crystal & symmetry & system & functional & result \\
\hline
monoclinic C6H6ClNO2S & Cc & - & ML-r2SCAN+rVV10 & effective mass of electrons 6.0 mₑ \\
Ag(001) on AlN(11−20) (wurtzite structure) & - & - & ML-r2SCAN+rVV10 with HSE06 band edges & Schottky barrier height for electrons 2.97 eV \\
monoclinic vanadyl phosphate(100) surface & C2 & from the bulk band edges & ML-DFT-r2SCAN & ionisation energy 8.96 eV \\
orthorhombic Ba2(AsO4)F(221) surface & Pnnm & - & ML-DFT-PBEsol & surface energy 0.49 J/m² \\